CsAgO (I4/mmm), In on Cs's site, in the growth that favours it most; ML-r2SCAN+rVV10 with HSE06 band edges (remark: further charges may be stable); formation energy ΔEf with the Fermi level at the center of the bandgap 2.7 eV
Sr3O2(SO4) (Cmc21), interstitial H; an ML model of the study of a defect (r2SCAN, against HSE06's band edges) (remark: further charges may be stable); mid-gap defect formation energy in the most favourable chemical-potential limit 0.6 eV
YNdO3 (#167), O-site F, optimal growth conditions for forming the defect; ML-r2SCAN with HSE06 band edges (remark: further charges may be stable); formation energy ΔEf with the Fermi level at the center of the bandgap -0.9 eV
Ba8P3NBr4 (#2), P-site Sn, optimal growth conditions for forming the defect; ML-r2SCAN with HSE06 band edges (remark: further charges may be stable); formation energy ΔEf with the Fermi level at the center of the bandgap 1.2 eV
Y3ScS6 (#36), S self-interstitial, optimal growth conditions for forming the defect; ML-r2SCAN with HSE06 band edges (remark: further charges may be stable); formation energy ΔEf with the Fermi level at the center of the bandgap 1.0 eV
NiSi64 (R-3m), interstitial H; an ML model of the study of a defect (r2SCAN, against HSE06's band edges) (remark: further charges may be stable); mid-gap defect formation energy in the most favourable chemical-potential limit 1.7 eV
Ca3Y6Se13 (#62), Se self-interstitial, optimal growth conditions for forming the defect; ML-r2SCAN with HSE06 band edges (remark: further charges may be stable); formation energy ΔEf with the Fermi level at the center of the bandgap 1.0 eV
MgZnS2 (#33), H at an interstitial site, optimal growth conditions for forming the defect; ML-r2SCAN with HSE06 band edges (remark: further charges may be stable); formation energy ΔEf with the Fermi level at the center of the bandgap 1.9 eV
Ba3Y2O6 (#139), H at an interstitial site; an ML model of the study of a defect (r2SCAN, against HSE06's band edges) (remark: further charges may be stable); mid-gap defect formation energy in the most favourable chemical-potential limit 0.4 eV
SrBi2Al2O7 (#155), Sr self-interstitial, optimal growth conditions for forming the defect; ML-r2SCAN with HSE06 band edges (remark: further charges may be stable); formation energy ΔEf with the Fermi level at the center of the bandgap 2.0 eV
ZnGaAsS (R3m), Fe on Zn's site, in the growth that favours it most; ML-r2SCAN with HSE06 band edges (remark: further charges may be stable); formation energy ΔEf with the Fermi level at the center of the bandgap 0.5 eV
TlAsO2 (#14), O vacancy, optimal growth conditions for forming the defect; ML-r2SCAN with HSE06 band edges (remark: further charges may be stable); formation energy ΔEf with the Fermi level at the center of the bandgap 1.0 eV
Mg2SeO (#115), antisite Se on the O sublattice, optimal growth conditions for forming the defect; ML-r2SCAN with HSE06 band edges (remark: further charges may be stable); formation energy ΔEf with the Fermi level at the center of the bandgap 1.0 eV
TiCoSb (#216), Sb-site As, optimal growth conditions for forming the defect; ML-r2SCAN with HSE06 band edges (remark: further charges may be stable); formation energy ΔEf with the Fermi level at the center of the bandgap 0.1 eV
Ga4SiO8 (#12), Ga-site Co, optimal growth conditions for forming the defect; ML-r2SCAN with HSE06 band edges (remark: further charges may be stable); formation energy ΔEf with the Fermi level at the center of the bandgap 0.5 eV
Sn3GeO8 (#71), H at an interstitial site; an ML model of the study of a defect (r2SCAN, against HSE06's band edges) (remark: further charges may be stable); mid-gap defect formation energy in the most favourable chemical-potential limit -0.5 eV